Machine-learning estimates for materials that may not exist (not first-principles results).

Q: What does ML-r²SCAN+rVV10 give for Ta(110)/corundum-structured In₂O₃(0001) (remark: this method failed a lab check)?
A: The reversible work per unit area to separate the interface into two free surfaces is 2.83 J m⁻².

Task: estimate the ML-DFT (r2SCAN) result for largely disordered RuTl on amorphous Al2O3 with 2 O/nm² between them (remark: a learned potential made the glass).
Answer: work of separation W_sep without relaxation 1.24 J m⁻²

Task: estimate the ML-r²SCAN+rVV10 result for amorphous germanium-arsenic-tellurium (38 at.% Ge, 31 at.% As and 31 at.% Te) (remark: a learned potential made the glass).
Answer: elastic modulus 32.7 GPa

Q: What does ML-DFT (r2SCAN) give for monoclinic Th₂SI₃ in C2/m?
A: The enthalpy of formation is -1.56 eV atom⁻¹.

Task: estimate the ML-hybrid DFT (HSE06) result for L12 ScRh₃.
Answer: estimated electronic band gap 0.00 eV

Task: estimate the ML model of a dielectric-dependent hybrid + spin-orbit coupling result for the junction between β-Ga₁.₅In₀.₅O₃ and β-Ga₀.₅Al₁.₅O₃ on β-Ga₂O₃(010) (remark: this method failed a lab check).
Answer: ΔEc (β-Al₁.₅Ga₀.₅O₃ relative to β-In₀.₅Ga₁.₅O₃) 1.95 eV

Task: estimate the ML-r²SCAN+rVV10 result for the tetragonal lead tellurate(101) surface in I4₁/a.
Answer: ionisation energy 6.25 eV

Task: estimate the ML-DFT (r2SCAN) result for tetragonal SrCa₃HfSi₃N₈ in P4̄.
Answer: shear modulus G 63 GPa